# Properties predicted by machine learning for real and hypothetical materials

ErAu/GaAs (100) by ML-r2SCAN meta-GGA => interfacial energy -0.3 J/m²
GdCsSe₂ in Fd3̄m, neutral Va_Se defect, Se-rich by ML-r2SCAN meta-GGA => E_form 4.8 eV
Cd (0001)/BeO (112̄0) (wurtzite type) by ML-r2SCAN+rVV10 with HSE06 band edges => ΦBn 4.5 eV
Al₄Zn₄VCaGe₄ in P3̄m1 by ML-r2SCAN meta-GGA => plasma energy ħω_p (r2SCAN) 3.1 eV
junction between In₀.₄₃₇₅Ga₀.₅₆₂₅As₀.₈₇₅P₀.₁₂₅ and GaAs₀.₅₆₂₅P₀.₄₃₇₅ grown on In₀.₁₂₅Ga₀.₈₇₅P(001) by ML-HSE06 with spin–orbit coupling (remark: this method failed a lab check) => CBM of GaAs₀.₅₆₂₅P₀.₄₃₇₅ relative to In₀.₄₃₇₅Ga₀.₅₆₂₅As₀.₈₇₅P₀.₁₂₅ 0.5 eV
monolayer PtTe2 on W(100) by ML-r2SCAN+rVV10 with HSE06 band edges (remark: this method failed a lab check) => ΦBn 1.2 eV
TeO₂(311) in Fm3̄m by ML-r2SCAN meta-GGA => IP 5.7 eV
La₃ScSi₃NiB₁₀ in Cmmm by ML-HSE06 hybrid DFT => estimated E_gap 0.0 eV
junction between AlSb and In₀.₆₂₅Al₀.₃₇₅As₀.₁₂₅P₀.₈₇₅ grown on AlAs₀.₆₈₇₅P₀.₃₁₂₅(001) by ML-HSE06 with spin–orbit coupling (remark: this method failed a lab check) => CBM of In₀.₆₂₅Al₀.₃₇₅As₀.₁₂₅P₀.₈₇₅ relative to AlSb 0.4 eV
chalcopyrite-type CuPN₂ (110) on cubic RuSi (110) by ML-r2SCAN+rVV10 with HSE06 band edges => VBM of CuPN₂ relative to RuSi -1.1 eV
GaRh₃La₂Si₄ in P4̄m2 by ML-r2SCAN meta-GGA => plasma energy 4.2 eV
TiSc₄ZnCs₆S₁₂ in P2/m by ML-HSE06 hybrid DFT => estimated E_gap 1.8 eV